Properties predicted by machine learning for materials that may not exist.

With ML-r2SCAN+rVV10, we obtain for orthorhombic Gd$_{8}$H$_{8}$Cl$_{4}$N$_{4}$Pt (space group No. 64) an energy of formation including the spin-orbit interaction of -1.44 eV/atom.